Estimates, from a fitted model

For each compound: ML-estimated band gap energy [eV]; ML-estimated thermal conductivity [W/(m K)]
NaAl2.97In0.03Se5: 3.4 1.6
Bi3In2S7I: 1.6 0.68
MgDy2Se4: 2.5 2.3
Sr0.3Cu0.7FBiS2 (P4/nmm): 0.9 0.9
Cs3Cr2P3S12: 1.7 0.9
Rb3NaTeS9: 2.3 0.69
Br6Sn4Se: 2.5 0.50
P2Tl4S11 (P-1): 2.3 0.77
Cs2Hg3I7.75F0.25: 2.4 0.23
NaTaCs2S4: 3.3 0.70
B0.97Ga0.03As: 1.8 450
Rb0.96Cs0.04YbO2: 4.4 3.0
TbBrO: 5.3 3.1
AuFeSI: 1.5 1.8
Sn0.58Co0.42O2: 1.7 16
Eu2Ag2IrO6: 1.7 2.5
Sb2Br: 1.1 1.1